# ML estimates for real and hypothetical materials

- ZrMoZn4 in F-43m, cubic: ML-r²SCAN interband imaginary permittivity ε″ at 0.5 eV 51
- La8Y12As5N15 in P6_3/mmc, hexagonal: ML-r²SCAN interband imaginary permittivity ε″ at 0.5 eV 3.20